Surrogate-model predictions

## θ-alumina, nearest-neighbor Fe_i–N_O pair
ML-HSE results
remark: shallow levels aren't counted
(3+/2+) thermodynamic transition level above the valence band edge: 0.18 eV

## polar orthorhombic hafnium oxide [Pca21, orthorhombic], migration of the Fe interstitial, q=0
ML-predicted r²SCAN results
migration barrier: 1.57 eV